ML estimates for real and hypothetical materials:

With an ML model of a dielectric-dependent hybrid+SOC, we obtain for Sr0.5Pb0.5HfO3/AgNbO3 on SrSnO3(001) (remark: this method failed a lab check) an electron barrier from the first layer into the second of -2.02 eV.
With ML-r2SCAN+rVV10, we obtain for a-N:H (51 at.% H, 1.716 g/cc) (remark: a learned potential made the glass) a Young's modulus of 54 GPa.
Calculations on Sc4IrCu3 (space group P4/mmm) with ML-r²SCAN yield a plasma frequency of 4.80 eV.
With ML-r²SCAN, we obtain for Ba2Mg3AgGe4 (space group P-4m2) a predicted band gap of 0.00 eV.
With ML-r²SCAN, we obtain for BaSrMgSn (space group F-43m) a formation energy of -0.44 eV/atom.
With ML-r2SCAN with HSE06 band edges, we obtain for a NbPt2/AlN(0001) Schottky junction (remark: this method failed a lab check) an electron barrier of 3.04 eV.
Calculations on HfAl3 (space group P63/mmc) with ML-r²SCAN yield a plasma frequency of 5.01 eV.
With ML-r²SCAN, we obtain for the Ca3Pt/amorphous HfO2 interface, with 7 O/nm² at the interface (remark: a learned potential made the glass) a unrelaxed work of separation of 3.01 J/m².